Surrogate-model predictions

carborundum in No. 186, vacancy-assisted diffusion of substitutional Fe on C sites, 4H, doubly positive
functional: ML-r²SCAN
migration barrier: 5.42 eV